Estimates for ideal, clean interfaces

* film of tetragonal Cu2CdSiTe4 (001) on cubic MgSe (100): ML-r2SCAN+rVV10 work of separation (WoS) 0.37 J/m2
* film of cubic CuBr (110) on monoclinic Cu2SiSe3 (010): ML-r2SCAN+rVV10 work of separation (WoS) 0.63 J/m2
* R-3 YI3(0001) on Pnma PbCl2(001): ML-r2SCAN+rVV10 work of separation (WoS) 0.24 J/m2
* film of Co2Si-type Ni2Ge (101) on tetragonal NbAs (001): ML-r2SCAN+rVV10 work of separation (WoS) 4.02 J/m2
* film of cubic HfB12 (111) on body-centered cubic Mo (111): ML-r2SCAN+rVV10 work of separation (WoS) 5.59 J/m2
* film of rhombohedral LiPb (11-20) on hexagonal TaB2 (10-11): ML-r2SCAN+rVV10 work of separation (WoS) 1.49 J/m2
* film of A15 Nb3Au (100) on monoclinic NbSb2 (20-1): ML-r2SCAN+rVV10 work of separation (WoS) 2.75 J/m2
* film of A15 W (100) on orthorhombic V6Si5 (010): ML-r2SCAN+rVV10 work of separation (WoS) 5.38 J/m2